Calculated results with some random noise added

With approximate HSE06, we obtain for a vacancy of Al next to a vacancy of O in alpha-Al2O3 [R-3c] (remark: v_Al can rearrange into a lower defect) a pair binding energy for V_Al (q = -1) + V_O (q = +2) ⇌ (V_Al–V_O) (q = +1) (> 0 is attractive) of 2.56 eV.

Calculations on the complex formed by C at the O position and C at the O position in monoclinic hafnia [P21/c] with approximate HSE06 (remark: C_O–C_O(+6) may not be converged; a level of C_O–C_O may be missing) yield a pair binding energy for C_O (q = +3) + C_O (q = +3) ⇌ (C_O–C_O) (q = +6) (> 0 is attractive) of 2.55 eV.

With approximate HSE06, we obtain for C on Si's site next to interstitial O in 4H-SiC [P63mc] (remark: C_Si–O_i can rearrange into a lower defect) a pair binding energy for neutral defects (> 0 is attractive) of 1.35 eV.

With approximate HSE06, we obtain for the complex formed by Zr at the Al position and Be at the Al position in 2H-aluminum nitride a pair binding energy for Be_Al (q = 0) + Zr_Al (q = +1) ⇌ (Be_Al–Zr_Al) (q = +1) (> 0 is attractive) of 0.01 eV.

Calculations on Au on Si's site next to interstitial Na in diamond cubic Si [Fd-3m] with approximate HSE06 yield a pair binding energy for Fermi level at the conduction band minimum (> 0 is attractive) of 0.94 eV.

With approximate HSE06, we obtain for the complex formed by C at the O position and Al at the Zr position in monoclinic zirconium dioxide (remark: the host may rearrange around C_O(+4)) a pair binding energy for Al_Zr (q = -1) + C_O (q = +4) ⇌ (Al_Zr–C_O) (q = +3) (> 0 is attractive) of 3.36 eV.

With approximate HSE06, we obtain for the complex formed by Sc at the Ga position and F at the N position in alpha-gallium nitride a pair binding energy for F_N (q = 0) + Sc_Ga (q = 0) ⇌ (F_N–Sc_Ga) (q = 0) (> 0 is attractive) of 0.64 eV.

With approximate HSE06, we obtain for the complex formed by an O monovacancy and Y at the Zr position in HZO [Pc] (atomically ordered alloy) a pair binding energy for Y_Zr (q = -1) + V_O (q = -2) ⇌ (Y_Zr–V_O) (q = -3) (> 0 is attractive) of -0.3 eV.

With approximate HSE06, we obtain for the complex formed by Nb at the Sn position and N at the O position in rutile tin dioxide [P42/mnm] a pair binding energy for N_O (q = 0) + Nb_Sn (q = +1) ⇌ (N_O–Nb_Sn) (q = +1) (> 0 is attractive) of 0.04 eV.

Calculations on the complex formed by an O interstitial and a Ga-on-Zn antisite defect in IGZO [P2/m] (atomically ordered alloy) with approximate HSE06 yield a pair binding energy for Fermi level at the conduction band minimum (> 0 is attractive) of 1.18 eV.

With approximate HSE06, we obtain for As on Ga's site next to Mg on Ga's site in zinc-blende GaAs [F-43m] a pair binding energy for As_Ga (q = +2) + Mg_Ga (q = -1) ⇌ (As_Ga–Mg_Ga) (q = +1) (> 0 is attractive) of 0.68 eV.

With approximate HSE06, we obtain for the complex formed by Cu in an interstitial position and C at the Si position in quartz (silica) [P3221] (remark: C_Si–Cu_i(-2) can rearrange into a lower defect; the host may rearrange around C_Si–Cu_i(-2); some electrons of C_Si–Cu_i(-2) may be the host's own; C_Si–Cu_i can rearrange into a lower defect; the host may rearrange around Cu_i(-1)) a pair binding energy for C_Si (q = 0) + Cu_i (q = -1) + e⁻ ⇌ (C_Si–Cu_i) (q = -2) (> 0 is attractive) of 2.09 eV.

Calculations on F on O's site next to Sn on In's site in bixbyite In2O3 [Ia-3] with approximate HSE06 yield a pair binding energy for Fermi level at the conduction band minimum (> 0 is attractive) of -0.33 eV.

With approximate HSE06, we obtain for the complex formed by substitutional Be and substitutional B in cubic diamond (carbon) a pair binding energy for B_C (q = -1) + Be_C (q = -1) ⇌ (B_C–Be_C) (q = -2) (> 0 is attractive) of -0.96 eV.

With approximate HSE06, we obtain for the complex formed by Zn at the Ga position and Hf at the Ga position in monoclinic gallium(III) oxide a pair binding energy for Hf_Ga (q = +1) + Zn_Ga (q = -1) ⇌ (Hf_Ga–Zn_Ga) (q = 0) (> 0 is attractive) of 0.26 eV.

Calculations on Be on Ga's site next to Zn on Ga's site in CuAu-I ordered InGaAs2 [P-4m2] (an ordered alloy) with approximate HSE06 yield a pair binding energy for Be_Ga (q = -1) + Zn_Ga (q = -1) ⇌ (Be_Ga–Zn_Ga) (q = -2) (> 0 is attractive) of -0.1 eV.

With approximate HSE06, we obtain for N on O's site next to interstitial H in hexagonal La2O3 [P-3m1] a pair binding energy for N_O (q = -1) + H_i (q = -1) ⇌ (N_O–H_i) (q = -2) (> 0 is attractive) of 0.17 eV.

With approximate HSE06, we obtain for the complex formed by Zr at the Sc position and Zr at the Sc position in C-type scandia a pair binding energy for Zr_Sc (q = -1) + Zr_Sc (q = +1) ⇌ (Zr_Sc–Zr_Sc) (q = 0) (> 0 is attractive) of 0.67 eV.

With approximate HSE06, we obtain for the complex formed by an Al monovacancy and Hf at the Al position in rhombohedral LAO a pair binding energy for Fermi level at the conduction band minimum (> 0 is attractive) of -0.03 eV.

With approximate HSE06, we obtain for the complex formed by O in an interstitial position and substitutional Al in diamond-cubic germanium [Fd-3m] a pair binding energy for Fermi level in the middle of the gap (> 0 is attractive) of 0.69 eV.

Calculations on the complex formed by Hf at the Ge position and F at the O position in alpha-quartz germania [P3121] with approximate HSE06 (remark: F_O–Hf_Ge(-1) has rearranged away from the named sites) yield a pair binding energy for F_O (q = -1) + Hf_Ge (q = 0) ⇌ (F_O–Hf_Ge) (q = -1) (> 0 is attractive) of -0.09 eV.